Estimates, from a fitted model

ML-estimated thermal conductivity [W/mK]
SrTeSe2: 4.29
FeCo2Te4: 3.73
HfNiPb: 5.8
AsIrS: 15.5
I5Rb3Sr: 0.77
CsMnHSO5: 1.17
AgPdS: 0.71
Bi2S4Fe: 1.09
InAs0.88P0.12 (F-43m): 10.4
AgSn3: 32.4
La3Al5O12: 6.8
Ag3GeP7: 1.56
Na10Co2Sb6S3O14: 1.32
Mn3NbSe2.13S1.87: 2.08
Li2.7F0.1Se0.3: 33.6
Ti3MnTl6ZnF22: 0.91